crystal	symmetry	system	method	remark	result
CdS0.8125Se0.1875/In0.1875Al0.0625Ga0.75Sb on InP(001)	-	-	ML-HSE06 + spin-orbit coupling	this method failed a lab check	hole barrier from the first layer into the second -2.1 eV
MoGaB4	Pmma	-	ML-DFT-r2SCAN	-	estimated band gap 0.0 eV
hexagonal InN (11-20)/trirutile Bi2MgO6 (110) junction	-	-	ML-r²SCAN+rVV10 with HSE06 band edges	-	valence offset (film less substrate) 0.9 eV
Ag (111)/LiCl (110)	-	-	ML-r²SCAN+rVV10 with HSE06 band edges	-	electron barrier 3.9 eV
BaSbO2Cl	Cmcm	W replacing Sb	ML-DD-RSH-CAM	further charges may be stable	transition level above valence band (+1/0) 3.1 eV
Cu (001)/TiC (001)	-	-	ML-r²SCAN+rVV10	this method failed a lab check	work of separation 2.6 J/m²
CuGa3O5	P-6m2	-	ML-r²SCAN+U+rVV10	-	bulk modulus 196 GPa
Co59B31Pt10 glass	-	-	ML-DFT-r2SCAN	a learned potential made the glass; the modulus is about 15% above a fully relaxed glass's	Young's modulus 185 GPa
InSb	F-43m	In on Sb's site, in the growth that favours it most	ML-r²SCAN+rVV10 with HSE06 band edges	further charges may be stable	formation energy with Fermi level in mid gap 1.3 eV
Lu12AlZr10O38(PO4)	Cm	-	ML-DFT-HSE06	-	estimated band gap 5.6 eV
FeCdGaS3	Cm	(010) slab, from the bulk band edges	ML-DFT-HSE06	-	ionization energy 6.0 eV
Zr6V4GeS4N5	P1	-	ML-DFT-HSE06	-	estimated band gap 0.0 eV
In4AsP3	P-43m	interstitial H atom	an ML model of the study of a defect (r²SCAN+rVV10, against HSE06's band edges)	further charges may be stable	defect's formation energy in mid-gap, under the growth that favours it 1.5 eV
Ca3MnO4	R3m	-	ML-DFT-r2SCAN	-	estimated band gap 1.9 eV
In	I4/mmm	dilute P solute	ML-DFT-r2SCAN	-	heat of solution from its element 0.9 eV
amorphous Si95P5	-	-	ML-DFT-r2SCAN	a learned potential made the glass	formation energy 0.2 eV/atom
RbKAl2Cl8	P2_13	-	ML-DFT-HSE06	-	estimated band gap 6.8 eV
Cs2LaLuSe4	P2/m	-	ML-r²SCAN+rVV10	-	hole mass 0.9 m_e
RhMg2S4	C2/m	-	ML-DFT-r2SCAN	-	bulk modulus 75 GPa
amorphous Na2O-In2O3-HfO2-SnO2 (15.4 mol% HfO2, 13.7 mol% SnO2 and 9.4 mol% In2O3, balance Na2O)	-	-	ML-r²SCAN+rVV10	a learned potential made the glass	Young's modulus 56 GPa
Ba2Nd2Co4O11	P2/m	-	ML-DFT-HSE06	4f levels left out	estimated band gap 0.0 eV
a-Y0.6Zr0.4O1.7 on an In2AsP substrate	-	-	ML-r²SCAN with hybrid band edges	a learned potential made the glass; this method failed a lab check	electron barrier 2.8 eV
Y2Co14Ir3	R3m	-	ML-DFT-r2SCAN	-	estimated band gap 0.0 eV
CaSe3O10	P21/c	-	ML-DFT-r2SCAN	-	formation energy -1.0 eV/atom
BeSe	P6_3mc	-	ML-DFT-r2SCAN	-	mean electron effective mass 0.4 m_e
1L SnS2 supported on Rh (111)	-	-	ML-r²SCAN+rVV10	-	unrelaxed work of separation 3.2 J/m²
BaNi2Al	R-3m	-	ML-DFT-r2SCAN	-	shear modulus 25 GPa
MnTi2O6	P42/mnm	Mn and Ti on each other's sites, charge: 0	ML-DFT-r2SCAN	-	energy to exchange two nearby atoms -0.1 eV
Sc2AgSe	Cmcm	neutral Ag vacancy, Ag-rich limit	ML-DFT-r2SCAN	-	formation energy 1.2 eV
c-BN (110) on top of tetragonal Ba2HfS4 (001)	-	-	ML-r²SCAN+rVV10	this method failed a lab check	work of separation 0.6 J/m²
LaNbRu2	P4/mmm	-	ML-DFT-r2SCAN	-	bulk modulus 144 GPa
hexagonal Zr5Si3 (0001) on top of rhombohedral Cs2O (0001)	-	-	ML-r²SCAN+rVV10 with HSE06 band edges	this method failed a lab check	electron barrier 1.1 eV